A fitted model's guesses (not calculations).

Q: What does ML-r2SCAN give for La2(CN2)NCl (space group Cmmm)?
A: The compression modulus is 81 GPa.